A fitted model's guesses for possibly hypothetical materials (not first-principles results).

At the ML-r2SCAN+rVV10 level, monolayer PtTe2 on Pt(110) shows an energy per unit area to separate the interface into unrelaxed slabs of 2.17 J/m^2.
According to ML-r2SCAN+rVV10, ML PdSe₂ supported on Ir(111) has an energy per unit area to separate the interface into unrelaxed slabs of 2.70 J/m^2.
At the ML-r2SCAN+rVV10 level, ML α-In₂Se₃ (tetrahedral In down) supported on Ir(100) shows an energy per unit area to separate the interface into unrelaxed slabs of 2.89 J/m^2.
At the ML-r2SCAN+rVV10 level, ML MoSi₂N₄ supported on Ag(100) shows an energy per unit area to separate the interface into unrelaxed slabs of 0.43 J/m^2.
At the ML-r2SCAN+rVV10 level, ML Sb₂Te₃ supported on CuZn(110) shows an energy per unit area to separate the interface into unrelaxed slabs of 0.82 J/m^2.
At the ML-r2SCAN+rVV10 level, monolayer WSi2N4 on Ag(111) shows an energy per unit area to separate the interface into unrelaxed slabs of 0.45 J/m^2.
At the ML-r2SCAN+rVV10 level, ML BiOBr supported on TaS₂ shows an energy per unit area to separate the interface into unrelaxed slabs of 0.23 J/m^2.
According to ML-r2SCAN+rVV10, monolayer GaTe on Ag(111) has an energy per unit area to separate the interface into unrelaxed slabs of 0.62 J/m^2.
At the ML-r2SCAN+rVV10 level, ML GeS supported on TaN(110) shows an energy per unit area to separate the interface into unrelaxed slabs of 3.99 J/m^2.
According to ML-r2SCAN+rVV10, monolayer SnS2 on Ru(0001) has an energy per unit area to separate the interface into unrelaxed slabs of 6.29 J/m^2.
According to ML-r2SCAN+rVV10, ML SnSe₂ supported on Sn(100) has an energy per unit area to separate the interface into unrelaxed slabs of 0.70 J/m^2.
According to ML-r2SCAN+rVV10, ML HfS₂ supported on Pb(111) has an energy per unit area to separate the interface into unrelaxed slabs of 0.48 J/m^2.
According to ML-r2SCAN+rVV10, ML GaTe supported on Ti(0001) has an energy per unit area to separate the interface into unrelaxed slabs of 1.76 J/m^2.
At the ML-r2SCAN+rVV10 level, monolayer GaTe on Ta(100) shows an energy per unit area to separate the interface into unrelaxed slabs of 4.34 J/m^2.
According to ML-r2SCAN+rVV10, ML SnSe supported on Td-MoTe₂ has an energy per unit area to separate the interface into unrelaxed slabs of 0.36 J/m^2.
According to ML-r2SCAN+rVV10, ML phosphorene supported on Co(0001) has an energy per unit area to separate the interface into unrelaxed slabs of 3.27 J/m^2.
According to ML-r2SCAN+rVV10, monolayer BiOI on NiSi2(111) has an energy per unit area to separate the interface into unrelaxed slabs of 0.28 J/m^2.
At the ML-r2SCAN+rVV10 level, ML GaSe supported on VTe₂ shows an energy per unit area to separate the interface into unrelaxed slabs of 0.25 J/m^2.
According to ML-r2SCAN+rVV10, ML PtTe₂ supported on WSi₂(110) has an energy per unit area to separate the interface into unrelaxed slabs of 1.37 J/m^2.
According to ML-r2SCAN+rVV10, ML BiOCl supported on TiN(100) has an energy per unit area to separate the interface into unrelaxed slabs of 0.55 J/m^2.
At the ML-r2SCAN+rVV10 level, ML SnSe supported on TiTe₂ shows an energy per unit area to separate the interface into unrelaxed slabs of 0.36 J/m^2.
According to ML-r2SCAN+rVV10, ML WSSe (Se side down) supported on Tl(0001) has an energy per unit area to separate the interface into unrelaxed slabs of 0.41 J/m^2.
According to ML-r2SCAN+rVV10, monolayer WS2 on TiN(100) has an energy per unit area to separate the interface into unrelaxed slabs of 0.66 J/m^2.
According to ML-r2SCAN+rVV10, ML α-In₂Se₃ (tetrahedral In down) supported on TiN(100) has an energy per unit area to separate the interface into unrelaxed slabs of 0.57 J/m^2.